Estimates, from a fitted model

# ML-estimated fundamental gap [electron volts]; ML-estimated Debye θ [K]; ML-estimated static dielectric constant; ML-estimated hardness [GPa]
Nd₂Sn₂S₇: 1.5, 293, 19.6, 3.14
EuZnSiSe₄: 2.4, 216, 10.2, 2.34
MgMnZnNiSi₄O₁₂ [R3̄, #148]: 4.3, 620, 7.7, 9.6
Bi₀.₃₇Sb₁.₆₃Te₃: 0.18, 166, 182, 0.57
K3Tb2DySe6: 2.9, 233, 11.4, 1.62
AgBi(PO3)2: 3.2, 299, 12.8, 3.89
TlAlP₂O₈: 3.9, 388, 7.2, 6.5
Na₂Ho₂Ga₂HgSe₈: 2.2, 190, 13.6, 2.12
AlGa₀.₇Fe₁.₃O₄: 2.7, 590, 12.1, 10.8
RbNdSiS4: 3.6, 226, 10.7, 2.37
Al0.8Ga1.2O3 [C2/m]: 5.5, 656, 10.2, 13.6
AgGa0.7In0.3Se2: 1.6, 189, 10.1, 1.78
Sr₅W₄O₁₇: 4.1, 330, 14.0, 5.1
Al₄ZnNiS₈: 2.3, 403, 9.9, 4.47
Hf2Mg2AlAsS9: 2.3, 298, 14.0, 3.22
RbNdTi₂S₆: 1.0, 258, 36.1, 2.53
SrSiAg₂S₃Se: 2.0, 219, 12.0, 1.89
Ga0.05In0.95As: 0.45, 246, 15.1, 3.87
AlGa10Te9As5: 1.2, 236, 12.9, 3.38
YAgS3: 1.9, 254, 13.1, 1.94
K₂Y₃CuSe₆: 1.9, 239, 11.9, 2.36
Er2W3O12: 3.9, 298, 10.5, 4.93
LiHoSe₂: 2.8, 247, 16.1, 2.02
SrLi2GeSe4: 2.5, 237, 11.2, 2.22
Sb₁.₂As₁.₈Se₄: 1.4, 178, 46.4, 0.65
Sr₀.₂GeSe₀.₈ [Pnma, #62]: 1.4, 222, 17.5, 2.52
Cs₁.₂K₀.₈Hg₃Se₄ [Ibam, #72]: 1.9, 127, 14.2, 0.76
Sr0.1Ca0.9Co2O4: 1.7, 612, 13.5, 12.3
K₂As₄Au₇I₆: 1.6, 119, 12.4, 1.26
Sn₀.₀₈Ge₀.₉₂Se: 1.1, 214, 27.7, 1.34
K3O2AsSe11: 1.9, 163, 9.8, 0.96
Cu₂Sn₀.₁Si₀.₉S₃: 2.1, 344, 9.9, 3.83